Machine-learning estimates, not calculations

W(111) [Pm-3n]/Ir4Si5(001) [P2_1/m] junction by surrogate r²SCAN+rVV10 => W_sep 5.75 J/m^2